ML-r2SCAN+rVV10 predicts that monolayer zirconium triselenide in contact with purple plague (111) has a unrelaxed work of separation of 1.47 J/m².
ML-r2SCAN+rVV10 gives monoclinic C₅Hg₆N₄OS (C2/c, No. 15) a predicted band gap of 1.27 eV.
ML-r2SCAN+rVV10 with HSE06 band edges predicts that a cubic magnesium aluminate (100)/orthorhombic Na₂PtO₂ (010) stack, lattice match 2 has a valence offset (film less substrate) of -3.15 eV.
ML-r2SCAN+rVV10 with HSE06 band edges gives P63/mmc LiNbO2(0001) on I4/mmm KrF2(101) a valence offset (film less substrate) of 3.31 eV.
ML-r2SCAN+D4 predicts that the (314) surface of Na2ZnGeS4 (I-4) has an ionization energy of 5.67 eV.
ML-r2SCAN with HSE06 band edges gives a film of Zr₃Co on germanium (111) (remark: this method failed a lab check) an electron barrier of 0.45 eV.
ML-r2SCAN with hybrid band edges predicts that the Be₀.₉Ta₀.₁O₁.₁₅/gallium antimonide interface (remark: a learned potential made the glass; this method failed a lab check) has an electron barrier of 2.94 eV.
ML-r2SCAN meta-GGA gives Ca2PdAu3Ga4 (P-4m2) a bulk modulus of 88 GPa.
ML-r2SCAN meta-GGA gives amorphous (Al₂O₃)₀.₃₃₁(La₂O₃)₀.₂₈₂(SiO₂)₀.₃₂₃(TiO₂)₀.₀₆₅ (remark: a learned potential made the glass) a formation energy of -3.34 eV/atom.
ML-HSE06 + spin-orbit coupling gives the indium phosphide–In₀.₆₈₇₅Al₀.₃₁₂₅As₀.₅P₀.₅ heterointerface on a (001) InP substrate (remark: this method failed a lab check) a hole barrier from the first layer into the second of -0.10 eV.
ML-r2SCAN+rVV10 gives monolayer bismuth oxybromide in contact with niobium (100) a unrelaxed work of separation of 0.91 J/m².
ML-r2SCAN+rVV10 with HSE06 band edges predicts that lanthanum phosphate (010) covered by silver (111) has an electron barrier of 3.60 eV.
ML-r2SCAN+rVV10 gives a (112̄0)-oriented surface of hexagonal indium monophosphide (P6₃mc, No. 186) (from the bulk band edges) an ionization energy of 5.35 eV.
ML-r2SCAN+rVV10 gives orthorhombic Ba₂NiZrS₅ (Cmc2₁, No. 36) a predicted band gap of 0.31 eV.
ML-r2SCAN+rVV10 and HSE06 gives orthorhombic RbFeSe₂ (Immm, No. 71) a static dielectric constant of 8.3.
ML-r2SCAN meta-GGA gives a (101̄4)-oriented surface of rhombohedral NaTmO₂ (R3̄m, No. 166) (remark: 4f levels left out) an ionization energy of 4.66 eV.